Machine-learning estimates, not calculations

With ML-r2SCAN+rVV10, we obtain for Fm-3m CoSi2(110) on a Pm-3m ThTe(110) substrate a work of separation W_sep of 2.5 J/m². With ML-r2SCAN+rVV10, we obtain for P63/mmc NiAs(10-11) on an I-42d CuInSe2(110) substrate (remark: this method failed a lab check: work of separation) a work of separation W_sep of 1.3 J/m².